Machine-learning estimates, not calculations

{"formula": "cubic ZnTe(100) grown on cubic ZrCoBi(110)", "xc": "ML-estimated r2SCAN+rVV10", "work of separation (WoS) [J/m2]": 1}
{"formula": "cubic Cr(100) grown on cubic Li2Se(110)", "xc": "ML-estimated r2SCAN+rVV10", "remark": "this method failed a lab check: work of separation", "work of separation (WoS) [J/m2]": 0.9}